Estimates for ideal, clean interfaces

cubic CoAl(110)/tetragonal BaTiO3(110); surrogate r2SCAN+rVV10 (remark: this method failed a lab check: work of separation); work of separation: 1.28 J/m²
cubic Pt(111)/tetragonal Pd4Se(100); surrogate r2SCAN+rVV10; work of separation: 3.4 J/m²
Sr-terminated SrSnO3(010) with a Ca(111) overlayer; surrogate r2SCAN+rVV10 (remark: this method failed a lab check: a work of adhesion's change between two substrates); work of separation: 1.22 J/m²
cubic Mo(100)/cubic Na3OCl(100); surrogate r2SCAN+rVV10 (remark: this method failed a lab check: work of separation); work of separation: 2.28 J/m²
orthorhombic CrB4(100)/tetragonal Mo2B(101); surrogate r2SCAN+rVV10; work of separation: 5.25 J/m²
tetragonal InBi(001)/hexagonal Ru(0001); surrogate r2SCAN+rVV10; work of separation: 2.21 J/m²
Sc2Si2O7(110) with an Ir(001) overlayer; surrogate r2SCAN+rVV10 (remark: this method failed a lab check: a work of adhesion's change between two substrates); work of separation: 1.18 J/m²
monoclinic Pd5B2(201)/hexagonal Na3As(0001); surrogate r2SCAN+rVV10 (remark: this method failed a lab check: work of separation); work of separation: 1.49 J/m²
tetragonal TiAlN2(001) [rock salt (100)]/orthorhombic CaTi2O4(001); surrogate r2SCAN+rVV10; work of separation: 2.37 J/m²
cubic SrTe(100)/cubic PbS(100); surrogate r2SCAN+rVV10; work of separation: 0.42 J/m²
cubic LaSb(100)/cubic Ge(100); surrogate r2SCAN+rVV10 (remark: this method failed a lab check: work of separation); work of separation: 1.14 J/m²
orthorhombic Cu3Sn(001)/hexagonal LaCu2(0001); surrogate r2SCAN+rVV10; work of separation: 2.26 J/m²
P-31c Ti3O(0001) on Pm-3m Ni3Si(111); surrogate r2SCAN+rVV10; work of separation: 5.3 J/m²
trigonal Ge2Sb2Te5(0001)/trigonal Hf2N2S(0001); surrogate r2SCAN+rVV10; work of separation: 0.33 J/m²
cubic MgCu2(100)/cubic HoAuSn(110); surrogate r2SCAN+rVV10 (remark: this method failed a lab check: work of separation); work of separation: 2.27 J/m²
orthorhombic Pt2Ge3(001)/monoclinic NbSe3(10-1); surrogate r2SCAN+rVV10; work of separation: 0.81 J/m²
P4/mmm TaRu(101) on C2/c ZnSiO3(110); surrogate r2SCAN+rVV10 (remark: this method failed a lab check: work of separation); work of separation: 2.19 J/m²
cubic PbTiO3(100)/cubic PbSe(100); surrogate r2SCAN+rVV10; work of separation: 0.61 J/m²
Fdd2 Sr3As4(110) on C2/m Ga2O3(100); surrogate r2SCAN+rVV10; work of separation: 0.74 J/m²
cubic Xe(100)/cubic Cu2O(111); surrogate r2SCAN+rVV10; work of separation: 0.25 J/m²
Cmcm TiSi2(001) on P63/mmc Re(10-10); surrogate r2SCAN+rVV10; work of separation: 4.66 J/m²
monoclinic Ir4Si5(001)/rhombohedral PdCoO2(0001); surrogate r2SCAN+rVV10; work of separation: 5.17 J/m²
tetragonal CuInTe2(110)/rhombohedral BiAlO3(11-20); surrogate r2SCAN+rVV10; work of separation: 0.88 J/m²
Pm-3m Pd3Sn(111) on P63/mmc V2AlC(0001); surrogate r2SCAN+rVV10; work of separation: 4.65 J/m²